Rough figures, taken from calculations and perturbed at random.

Approximate r²SCAN+rVV10 with HSE06 band edges | triclinic HfZrO4(001) [baddeleyite (001)] on a Ba3SiO5(001) substrate | conduction-band offset (film minus the substrate) | about -1.36 eV
Estimated conduction-band offset (film minus the substrate) for BeSe(110) on an AlAs(110) substrate (approximate r²SCAN+rVV10 with HSE06 band edges): about 0.68 eV.
Q: What is the approximate r²SCAN+rVV10 with HSE06 band edges conduction-band offset (film minus the substrate) for Ba3SiO5(001) on a WO3(001) substrate? A: 4.5 eV.
If approximate r²SCAN+rVV10 with HSE06 band edges is used for Bi2Se3(0001) on an InN(0001)A substrate, the resulting conduction-band offset (film minus the substrate) is 0.32 eV.
The conduction-band offset (film minus the substrate) for AlGaAs2(100) [zincblende (110)] on a tetragonal BaTiO3(110) substrate, according to approximate r²SCAN+rVV10 with HSE06 band edges, is 1.97 eV.
Approximate r²SCAN+rVV10 with HSE06 band edges predicts the conduction-band offset (film minus the substrate) for R-3c Ga2O3(0001) on Pnma LaBO3(100) to be about -1.82 eV.
System: NaYS2(10-11) on a Bi2O2Se(101) substrate; functional: approximate r²SCAN+rVV10 with HSE06 band edges; conduction-band offset (film minus the substrate): 1.48 eV.
Next is YNiBi(110) on a ZnGeP2(110) substrate, where approximate r²SCAN+rVV10 with HSE06 band edges puts the conduction-band offset (film minus the substrate) at about -0.8 eV.
Approximate r²SCAN+rVV10 with HSE06 band edges conduction-band offset (film minus the substrate) for Ag2ZnSnS4(103) on a TiS3(101) substrate: about 0.1 eV.
